These notes report only estimates from a machine-learned model of what the named methods would give, not calculations or measurements. Some random noise has been added.

Evaluating the defect binding energy (pair and separate parts all uncharged, positive means bound) for the V_Ga defect with interstitial Co as its nearest neighbour in Ga2O3 with estimated HSE06 gives about 10.2 eV.
Our estimated r2SCAN estimate of the work of separation after relaxation for the Pd(111)/baddeleyite-type ZrO2(-111) stack with an amount of F equivalent to 0.32 ML between the layers (remark: not checked against measurements) is 1.2 J/m2.
Turning to the Cl_S substitutional defect next to N occupying one S site in WS2 (P63/mmc), the estimated HSE06 neutral-state binding energy amounts to 1.9 eV.
For the Be-on-Si substitution at the buried interface of Zr3Ga2-covered Si(001) (remark: an idealized interface), the dopant segregation energy (best interface site relative to the semiconductor interior, negative if the interface is preferred) expected from estimated r2SCAN is -2.4 eV.
For a complex of an interstitial F atom and an extra H atom between lattice sites at nearest-neighbour separation in ZrSiO4 (I41/amd) (remark: all defects neutral), the binding energy expected from estimated HSE06 is 5.1 eV.
For a system consisting of the nearest-neighbour configuration of Pt on a host lattice site and substitutional Cu on the Ge site in germanium, the estimated HSE06 neutral-state binding energy is about 0.0 eV.
Going by estimated r2SCAN, the interfacial dopant segregation energy for YPd3 (relaxed from COD 1522384) on Ge(001) with a single Si atom replacing Ge at the interface (remark: an idealized interface) should be about 0.1 eV.
The value we adopt for the estimated r2SCAN+rVV10 work of separation after relaxation of the interface between Na(110) and N-ended TaN(11-21) (ε-TaN structure) containing 1/2 ML of Cl (remark: this method has passed no lab check, and failed one on pairs that react) is 1.5 J/m².
Property: pairwise binding energy; system: the first-neighbour pair formed by the Ag interstitial and the Mn-on-Si substitution in SiGe (remark: all defects neutral); estimated HSE06 value: 2.1 eV.
With exchange and correlation described by estimated r2SCAN, the minimum segregation energy (interface minus semiconductor interior, at the most favourable site) for an interface between Lu and Si(111) containing Na at an interstitial site (remark: an idealized interface) is -0.6 eV.
Estimated HSE06 puts the pairing energy (isolated neutral defects minus neutral pair, positive if bound) for a single Cr interstitial immediately neighbouring interstitial Pd in θ-Al2O3 at about 1.3 eV.
Next is P occupying one Ga site immediately neighbouring a single F atom replacing As in GaAs (F-43m), where estimated HSE06 puts the binding energy (cost of moving the two defects far apart, all species neutral) at 1.8 eV.
For the defect binding energy (pair and separate parts all uncharged, positive means bound) of an extra Cr atom between lattice sites in the first coordination shell of the Cr-on-Ga substitution in zinc-blende GaAs, estimated HSE06 yields 2.1 eV.
The relaxed work of separation (impurity left on the energetically preferred surface) that estimated r2SCAN+rVV10 assigns to Cd(0001) on molybdenum disilicide-type MoSi2(110) with 1.1e15 P atoms per square centimetre between them (remark: this method has passed no lab check, and failed one on pairs that react) is about 0.7 J/m².
